Estimated by a model fitted to DFT

crystal & functional & remark & result \\
\hline
monoclinic TiS$_3$(001) covered by bcc Cr(110) & surrogate r²SCAN+rVV10 & this method failed a lab check: work of separation & interface separation energy 3.47 J/m² \\
CuZn(110)/Nb$_2$C(01$\bar{1}$2) & surrogate r²SCAN+rVV10 & this method has passed no lab check, and failed one on pairs that react & work of interfacial separation per unit area 3.08 J/m² \\